| Formula | Symmetry | Functional | Result |
|---|---|---|---|
| orthorhombic rubidium yttrium titanium oxide RbYTiO4 | #62 | ML-r²SCAN | T_Debye 400 K |
| trigonal francium magnesium molybdenum oxide Fr2Mg7Mo12O32 | #156 | ML-r²SCAN | net magnetization 0.001 μB/atom |
| orthorhombic GeLaRu2Zr2 | #62 | ML-r²SCAN | mean imaginary part of the interband dielectric function from 800 to 2500 nm 33.3 |
| Li2CaEuSb2 | P-4m2 | ML-r2SCAN+rVV10 | in-plane electron effective mass m*_ab 0.51 m_e |